compound; symmetry; method; energy separation to the next conduction band [eV]
InBSe3; P21/c; ML-r2SCAN+rVV10; 0.13
CaLu2F8; C2/m; ML-r2SCAN; 0.98
AgMgLaS3; Cmcm; ML-r2SCAN; 0.18
RuSbAs; Pmn21; ML-r2SCAN; 0.30
RbBr2; I4/mmm; ML-r2SCAN+rVV10; 3.03
Sn2SrF6; P-31m; ML-r2SCAN+rVV10; 1.20
ZnGe2P2; C2; ML-r2SCAN+rVV10; 0.30
SnAsF5; P21/c; ML-r2SCAN; 0.04
RhP3O9; Cc; ML-r2SCAN; 0.01
BaCaSi; Pnma; ML-r2SCAN; 0.39
Rb2La2ZrS6; C2/m; ML-r2SCAN+rVV10; 0.19
BiRhBr6; Fdd2; ML-r2SCAN; 0.07